Estimates, from a fitted model

Columns: ML-estimated mean atomic volume [Å³]; ML-estimated Debye temperature [kelvins]; ML-estimated coefficient of thermal conductivity [W/(m K)]; ML-estimated formation enthalpy [eV per atom]
Ba2CuH6O5.76S0.24: 11.3 306 1.28 -1.7
Cd6H4SO2Br2: 18.2 180 1.08 -0.67
Na4Li2TiSn4O13: 11.7 468 1.85 -2.2
Ce0.67Mn7.33O12: 10.4 520 3.54 -2.2
Si5F12: 15.9 254 2.24 -3.0
AgB5CaO9: 10.7 495 2.43 -2.6
KBe2AuO3F2: 13.5 313 3.07 -2.2
CaEuV2NiH3O10: 11.2 430 2.12 -2.3
Rb2CdGe3Se8: 30 165 0.60 -0.70
BiOCl0.34Br0.66: 20 179 0.95 -1.3
Tl2Cu2GeSe4: 24 177 0.57 -0.33
BaYAgS3: 24 263 1.18 -1.9
SmOsC2: 13.6 383 12.4 -0.29
CuMnAg2O4: 12.1 297 2.53 -1.0
TeLi4Sn8: 25 187 10.1 -0.31
S2N2O: 16.9 217 3.02 0.15
KZnP0.05As0.95: 26 269 3.28 -0.55
TaS2Cl6: 27 144 1.25 -1.0
CoTa0.68Nb1.32O6: 11.4 473 2.06 -2.6
Fe2Bi3As3O6: 17.2 236 1.87 -1.0
CeGa3: 21 277 15.5 -0.59
Sr2Gd2Co4S11 (Pmmm, orthorhombic): 19.3 300 1.33 -1.3
Au2Si: 16.7 189 26.5 -0.05
Co2VO5: 11.0 476 3.73 -1.8